Values estimated by a neural network for real and hypothetical materials (not first-principles results).

[ML-r2SCAN with hybrid band edges] 4H-SiC with a B2Hf2O7 overlayer (remark: a learned potential made the glass; this method failed a lab check): electron barrier = 1.59 eV
[ML-r2SCAN] Mg2GeTe2 [Imm2], temperature: 300: mean lattice thermal conductivity with one isotope of each element at 300 K by the Boltzmann equation in r2SCAN = 7.9 W/(m K)
[ML-r2SCAN] cobalt-germanium-boron metallic glass (82 at.% Co, 8 at.% Ge and 10 at.% B) (remark: a learned potential made the glass): density = 8.61 g/cm³
[ML-r2SCAN+rVV10] chalcopyrite MgGeP2(101) deposited on rhombohedral Bi2Se3(0001) (remark: this method failed a lab check): work of separation = 0.48 J/m²
[ML-r2SCAN+rVV10] triclinic HfZrO4(110) [baddeleyite (110)] deposited on trigonal SrMg2As2(0001) (remark: this method failed a lab check): work of separation = 1.37 J/m²
[ML-r2SCAN+U+rVV10] Fe2InCrK2Cl12 [C2]: mean electron mass = 22.3 m_e
[ML-r2SCAN+rVV10 with HSE06 band edges] cobalt chromium selenide CoCr2Se4 [C2/m], Br_Se (remark: further charges may be stable): transition level above valence band (+1/0) = 1.07 eV
[ML-r2SCAN] InGaAs2(001) with a NbIr3 overlayer: interface energy = 1.30 J/m²
[ML-HSE06 with spin–orbit coupling] interface of In0.625Al0.375As0.75P0.25 with Al0.125In0.875As, coherently strained to (110)-oriented GaSb (remark: this method failed a lab check): hole barrier from the first layer into the second = -0.09 eV
[ML-r2SCAN+U] copper tantalum oxide Cu2Ta4O11 [R-3c] (remark: without LO-TO splitting): top optical phonon = 912 cm-1
[ML-r2SCAN+rVV10] SbTeMo [I-4m2]: estimated band gap = 0.09 eV
[ML-r2SCAN] GaN(0001) with an Y3Si5 overlayer: interface energy = 0.41 J/m²
[ML-r2SCAN] barium strontium calcium germanide BaSr2CaGe2 [C2]: shear modulus = 17.5 GPa
[ML-r2SCAN+rVV10] barium strontium chloride Ba4SrCl10 [I4/m]: hole mass = 2.72 m_e
[ML-r2SCAN+rVV10] single-layer h-BN supported on In(101): unrelaxed work of separation = 0.30 J/m²
[ML-r2SCAN] copper cobalt aluminum selenide CuCoAlSe4 [P4122]: bulk modulus = 88 GPa